Task: estimate the ML-r2SCAN result for SrNdMgTaO₆ [Pc, No. 7].
Answer: Poisson ratio 0.270